Estimates for ideal, clean interfaces

{"compound": "Fm-3m Ar(100) on Pnna GeAsSe(001)", "method": "surrogate r²SCAN+rVV10", "ideal work of separation [J m-2]": 0.14}
{"compound": "ZrSi2(010) (Cmcm)/PtP2(100) (Pa-3) stack", "method": "surrogate r²SCAN+rVV10", "remark": "this method failed a lab check: work of separation", "ideal work of separation [J m-2]": 3.29}